Properties predicted by machine learning for known or invented materials:

ML-HSE06 hybrid DFT predicts that FeIn₂F₆ in C2/c, No. 15 has an electronic dielectric constant of 2.93.
ML-r2SCAN meta-GGA gives Na₅ThBe₃MoN₇ in P2₁/c, No. 14 an electronic dielectric constant of 4.85.